Surrogate-model predictions (not calculations).

We ran ML-r2SCAN with HSE06 band edges on N at the O position (N_O) in ZnScGaO₄ (space group Cmcm, orthorhombic) (remark: further charges may be stable) and found that its (-1/0) charge transition level above the VBM is 1.45 eV.